Calculated results with some random noise added

At the approximate hybrid DFT (HSE06) level, Al on Hf's site next to Ca on Hf's site in monoclinic HfO2 (P21/c) (remark: the host may rearrange around Al_Hf–Ca_Hf(0); the host may rearrange around Al_Hf(+1); the host may rearrange around Ca_Hf(0)) shows a pairing energy (> 0 is attractive) for Fermi level at the host's own trapped hole's level of 0.71 eV. At the approximate hybrid DFT (HSE06) level, tin on the gallium site complexed with iron on the gallium site in beta-gallia (No. 12) shows a pairing energy (> 0 is attractive) for EF = Ev + Eg/2 of -0.13 eV. At the approximate hybrid DFT (HSE06) level, interstitial oxygen complexed with oxygen on the nitrogen site in beta-silicon nitride shows a pairing energy (> 0 is attractive) for (O_N-O_i)^{0} formed from O_N^{+} + O_i^{-} of 2.5 eV.